Machine-learning estimates, not calculations

formula	space group	system	theory	result
ZrO2	P21/c	vacancy-mediated barium diffusion, monoclinic, on Zr's site, paired with a vacancy of Zr, charge -6	ML-predicted r2SCAN	kinetic barrier to long-range diffusion 2.68 eV
La2O3	-	S_O–V_O pair carrying total charge -2, hexagonal	ML-predicted r2SCAN	kinetic barrier to long-range diffusion 2.96 eV
anatase TiO2	-	-5 state of the Y_Ti–V_Ti complex	ML-r2SCAN	activation energy for migration 2.23 eV
Ga2O3	-	N in interstitial configuration with charge -1, β-phase	surrogate r2SCAN	migration barrier 1.26 eV
Ge	Fd-3m	+2 state of mobile interstitial W, diamond-cubic	ML-r2SCAN	migration energy 1.12 eV
BN	-	mobile interstitial Au in charge state 0, hexagonal	ML-estimated r2SCAN	hopping barrier for long-range diffusion 0.24 eV
zinc-blende ZnTe	-	mobile interstitial Br with charge +3	surrogate HSE06	diffusion barrier 1.2 eV
NiSi	-	vacancy-mediated Sr_Ni (V_Ni partner), orthorhombic	ML-r2SCAN	migration barrier 2.53 eV
LaAlO3	R-3c	Ga migration by the interstitial mechanism, rhombohedral, charge +1	estimated r2SCAN	migration barrier 1.26 eV
ZnSe	F-43m	+2 state of diffusing Be interstitials, zinc-blende	ML-r2SCAN	diffusion barrier 0.71 eV
Y2O3	-	+1 state of interstitial F atoms, bixbyite	ML-estimated r2SCAN	kinetic barrier to long-range diffusion 1.98 eV
GeO2	P42/mnm	diffusing La interstitials [+3], rutile	estimated HSE06	kinetic barrier to long-range diffusion 1.75 eV
NiSi2	Fm-3m	mobile interstitial H, fluorite-type	estimated r2SCAN	migration barrier 0.59 eV
4H-SiC	-	0 state of Sn substituting C and migrating via a C vacancy	estimated r2SCAN	energy barrier for diffusion (excluding formation) 5.77 eV
zinc-blende GaAs	-	interstitially diffusing Zr, q = 0	ML-estimated r2SCAN	migration barrier 1.62 eV
WSe2	-	S interstitial with charge 0, bulk 2H	ML-estimated r2SCAN	energy barrier for diffusion (excluding formation) 1.06 eV